Machine-learning estimates, not calculations

formula  space group  case  theory  result
monoclinic HfO2  -  Sc_Hf-Ni_i pair  ML-HSE06  binding energy associated with Sc_Hf(-1) + Ni_i(+3) → Sc_Hf–Ni_i(+2) 1.18 eV
3C-SiC  -  nearest-neighbor pair of N substituting for Si and an Al atom occupying a Si site  ML-estimated HSE06  binding energy of the 0 complex 0.66 eV
monoclinic ZrO2  P21/c  interstitial Cl beside substitutional Ni on the Zr sublattice  ML-estimated HSE06  neutral binding energy 2.16 eV